formula & theory & VBO (film − the substrate) [eV] \\
\hline
C2/m Ga2O3(100) on P-1 CaGe2O5(10-1) & ML-r2SCAN+rVV10 with HSE06 band edges & -0.33 \\
Pnma YScO3(001) on I4/mmm BaO2(001) & ML-r2SCAN+rVV10 with HSE06 band edges & -0.21 \\
Fm$\bar{3}$m strontium chloride (110) grown on I4$_{1}$/amd tantalum borate (100) & ML-r2SCAN+rVV10 with HSE06 band edges & 0.71 \\
I$\bar{4}$ zinc thiogallate (100) grown on Fdd2 platinum tetrafluoride (110) & ML-r2SCAN+rVV10 with HSE06 band edges & 0.98 \\
Pnnm InS(010) on Pmc21 InGaN2(100) [wurtzite (11-20)], fit 2 & ML-r2SCAN+rVV10 with HSE06 band edges & 0.70 \\
P4$_{2}$/nmc mercuric iodide (001) grown on Fm$\bar{3}$m lithium oxide (111) & ML-r2SCAN+rVV10 with HSE06 band edges & -0.79 \\
F$\bar{4}$3m gallium arsenide (110) grown on Pnma dicalcium germanide (001), coincidence cell 2 & ML-r2SCAN+rVV10 with HSE06 band edges & -0.67 \\
C2/m gallium oxide (100) grown on I$\bar{4}$2d copper aluminum ditelluride (001) & ML-r2SCAN+rVV10 with HSE06 band edges & -1.84 \\